Estimated by a model fitted to DFT

| Crystal | Functional | Remark | Interface separation energy [J m⁻²] |
|---|---|---|---|
| YPO4(110) on top of PbF4(001) | ML-r2SCAN+rVV10 | - | 0.7 |
| NbSe2(0001) on top of LaRu2(111) | ML-r2SCAN+rVV10 | - | 2.1 |
| TiGe2(001) on top of rhombohedral Ga2O3(0001) | ML-r2SCAN+rVV10 | this method failed a lab check: work of separation | 1.55 |
| NbGa3(101) on top of NaHF2(11-20) | ML-r2SCAN+rVV10 | this method failed a lab check: work of separation | 0.63 |
| PbF2(111) on top of CuGaO2(01-12) | ML-r2SCAN+rVV10 | - | 0.81 |
| Fm-3m Pd(100) on P-3m1 AgScSe2(10-14) | ML-r2SCAN+rVV10 | this method failed a lab check: work of separation | 2.04 |
| Ir(110) on top of VP(10-10) | ML-r2SCAN+rVV10 | - | 4.32 |
| ErSb(100) on top of tetragonal BaTiO3(110) | ML-r2SCAN+rVV10 | this method failed a lab check: work of separation | 1.07 |